# Machine-learning estimates

HfPt5Al2 (I4/mmm) | ML-optB86b-vdW | formation energy -1.04 eV/atom